A fitted model's guesses for known or invented materials (not calculations).

| Crystal | Theory | Remark | Predicted Tauc gap [eV] |
|---|---|---|---|
| a-Bi40In21Se39 (at.%) | ML-r2SCAN with HSE06's shift | a learned potential made the glass; this method failed a lab check | 0.75 |
| a-Si0.8Al0.11B0.09O1.453N0.298 | ML-r2SCAN with HSE06's shift | a learned potential made the glass; this method failed a lab check | 6.04 |